1. a-Ge₁₅S₂₆Sb₁₆Se₃₁Si₁₂: ML-r2SCAN+D3 (remark: a learned potential made the glass) per-atom formation energy -0.29 eV per atom